Surrogate-model predictions

With ML-estimated r²SCAN+rVV10, we obtain for post-perovskite CaPtO3(110) with a cubic Y2O3(110) overlayer a work of separation of 2.1 J/m^2.
With ML-estimated r²SCAN+rVV10, we obtain for orthorhombic Sn2S3(001) with a tetragonal Ir3Si(001) overlayer (remark: this method failed a lab check: work of separation) a work of separation of 1.9 J/m^2.